BaBiF5 (space group P21/c, No. 14); ML-r2SCAN; electron effective mass: 1.53 m_e
Sn6Ga2CdCa2Te12 (space group C2/c, No. 15); ML-r2SCAN+rVV10; valence-band hole effective mass: 0.321 m_e
AgAl3Mn2Te7 (space group Pmm2, No. 25); ML-HSE06; predicted electronic band gap: 1.27 eV
Cu4NiLa5 (space group P4/mmm, No. 123), (1 0 3) slab; ML-r2SCAN; work function φ: 2.81 eV
amorphous Fe54Co35B11; ML-r2SCAN (remark: a learned potential made the glass); dens.: 7.89 g/cm^3
Fm-3m PbSe(110) on P42/mnm MgSb2O6(101); ML-r2SCAN+rVV10 (remark: this method failed a lab check); W_sep: 0.83 J/m^2
monolayer BiOCl contacted by Al(110); ML-r2SCAN+rVV10 with HSE06 band edges (remark: this method failed a lab check); Ec − EF at the interface: -0.41 eV
TiAl2 on 6H-SiC(0001); ML-r2SCAN; γ_int: 1.60 J/m^2
PaN2 (space group Fm-3m, No. 225); ML-r2SCAN; average linear thermal expansivity at T = 300 K: 8.8 ppm/°C
Bi2InPbRbCs (space group P212121, No. 19), temperature: 300; ML-r2SCAN; Tr(κL)/3 of the isotopically pure material at 300 K (BTE, r2SCAN functional): 0.240 W/(m·K)
amorphous Ti83Ta7Si10; ML-r2SCAN (remark: a learned potential made the glass; the modulus is about 15% above a fully relaxed glass's); elastic modulus: 107 GPa
Ag(111) [Fm-3m] on SiC(111)A [F-43m], lattice match 4; ML-r2SCAN+rVV10 (remark: this method failed a lab check); W_sep: 2.35 J/m^2
Li3RaB2F11 (space group P-1, No. 2); ML-r2SCAN; K0: 35.0 GPa
monolayer WSSe (S side down) contacted by PdTe2; ML-r2SCAN+rVV10 with HSE06 band edges (remark: this method failed a lab check); Ec − EF at the interface: 0.77 eV
CdxZn1−xO (x = 0.25)/InxGa1−xN (x = 0.375) interface on GaN(0001); ML-HSE06 with spin–orbit coupling (remark: this method failed a lab check); conduction band offset of In0.375Ga0.625N with respect to Cd0.25Zn0.75O: -0.05 eV
Na3B6O10Cl (space group P212121, No. 19); ML-r2SCAN; total (electronic + ionic) dielectric constant: 5.59
a-ZrO2–W3Sc interface; ML-r2SCAN (remark: a learned potential made the glass); W_sep (unrelaxed): 4.00 J/m^2
Nb9Ni6Se2S8 (space group Pmn21); ML-PBEsol; bulk resistivity at room temperature: 162 μΩ-cm
amorphous Zr86Ni14 oxide; ML-r2SCAN+rVV10 (remark: a learned potential made the glass); dens.: 5.57 g/cm^3
non-crystalline AlTaBaOx (Al:Ta:Ba = 46:43:11); ML-r2SCAN+rVV10 (remark: a learned potential made the glass); formation energy: -3.16 eV atom⁻¹
NpTlO4 (space group C2/c, No. 15); ML-r2SCAN; optical dielectric constant: 5.15
Mg5Se3S2 (space group P-1); ML-r2SCAN+rVV10; valence-band hole effective mass: 0.93 m_e
non-crystalline TePOx (Te:P = 83:17); ML-r2SCAN with HSE06's shift (remark: a learned potential made the glass; this method failed a lab check); predicted optical band gap Eg from the Tauc plot: 3.60 eV
Tl3Co4Lu3 (space group R3m, No. 160); ML-r2SCAN; shear modulus: 33.8 GPa
Mo3Cd3Hf5O25 (space group P-1, No. 2), (0 2 -1) slab; ML-r2SCAN; ionization potential (IP): 6.58 eV
Sn2BaRb2O6 (space group I4/mmm, No. 139); ML-r2SCAN, quasi-harmonic to first order; average linear CTE at 300 K (r2SCAN): 12.7 ppm/°C
GeSe2O6 (space group Pa-3, No. 205), S at the O position; ML-HSE06 (remark: further charges may be stable); charge-state transition level (-/0) referenced to the VBM: 4.89 eV
W2B(101) [I4/mcm] on a PtO2(110) [Pnnm] substrate; ML-r2SCAN+rVV10 with HSE06 band edges (remark: this method failed a lab check); Ec − EF at the interface: 0.98 eV
Li3N (space group Pm-3m), Zn on Li's site; ML-DD-RSH-CAM (remark: further charges may be stable); charge-state transition level (0/+) referenced to the VBM: 2.59 eV
SrF2(111) [Fm-3m] on a SiSe2(010) [Ibam] substrate; ML-r2SCAN+rVV10 with HSE06 band edges; valence band offset of SrF2 with respect to SiSe2: -3.08 eV
Rb4PdMo4O16 (space group C2/c), O vacancy; ML-r2SCAN with HSE06 band edges (remark: further charges may be stable); charge-state transition level (0/+) referenced to the VBM: 2.37 eV
FeCoO3 (space group P1, No. 1); ML-r2SCAN+U and HSE06; total (electronic + ionic) dielectric constant: 15.7